tantalum selenide Ta₂Se in P4/nmm; ML-r2SCAN+rVV10; stiffness matrix element C33: 75 GPa
lanthanum iron silver arsenide La₂Fe₃AgAs₄ in P4̄m2; ML-DFT-r2SCAN; stiffness matrix element C33: 142 GPa
yttrium gold carbide Y₉Au₃C₂ in P3̄m1; ML-DFT-r2SCAN; stiffness matrix element C33: 123 GPa
intermetallic Mg₂Rh in C2/m; ML-DFT-r2SCAN; stiffness matrix element C33: 136 GPa
Rb₈CeH₂₄Pb₃O₂₄ in P1̄; ML-DFT-r2SCAN; stiffness matrix element C33: 52 GPa
intermetallic InZnAl₂ in P6̄m2; ML-DFT-r2SCAN; stiffness matrix element C33: 103 GPa
strontium manganese iron fluoride SrMnFeF₇ in P2₁/c; ML-r2SCAN+U; stiffness matrix element C33: 102 GPa
barium lanthanum manganese oxide BaLa₃Mn₄O₁₀ in Imm2; ML-DFT-r2SCAN; stiffness matrix element C33: 225 GPa
cesium gallium hydride CsGaH₄ in Pnma; ML-DFT-r2SCAN; stiffness matrix element C33: 15 GPa
yttrium nickel zinc silicide Y₂Ni₃ZnSi₄ in P1; ML-DFT-r2SCAN; stiffness matrix element C33: 224 GPa
intermetallic AgRh₆Bi in P4/mmm; ML-DFT-r2SCAN; stiffness matrix element C33: 249 GPa
lanthanum nickel germanide La₄Ni₃Ge in Pmm2; ML-DFT-r2SCAN; stiffness matrix element C33: 73 GPa